ML-HSE06 hybrid DFT predicts that Hg1 K1 Pr1 Se3 (P4) (remark: 4f levels left out) has a predicted E_gap of 2.0 eV.